Machine-learning estimates, not calculations

| compound | functional | remark | work of separation [J m⁻²] |
|---|---|---|---|
| P-3m1 PtTe2(0001) on Fm-3m TbN(100) | surrogate r2SCAN+rVV10 | this method failed a lab check: work of separation | 0.7 |
| Pm-3m YZn(110) on R-3c AlF3(01-12) | surrogate r2SCAN+rVV10 | this method failed a lab check: work of separation | 0.9 |
| Pm-3m Sc3InN(100) on Pm-3m TbZn(100) | surrogate r2SCAN+rVV10 | - | 2.4 |
| Pm-3m SrTl(110) on Cmcm Hf3AlN(021) | surrogate r2SCAN+rVV10 | - | 2 |
| Fm-3m ZrC(100) on P41212 Ti5Si4(101) | surrogate r2SCAN+rVV10 | - | 2.6 |
| I4/m Nb5Se4(110) on I-42d SiO2(001) | surrogate r2SCAN+rVV10 | this method failed a lab check: work of separation | 1.3 |
| P21/c Ba3P14(010) on R-3m AgScO2(01-12) | surrogate r2SCAN+rVV10 | - | 0.7 |
| R-3m SrNiF6(11-20) on P42/mnm Bi2MgO6(110) | surrogate r2SCAN+rVV10 | - | 0.4 |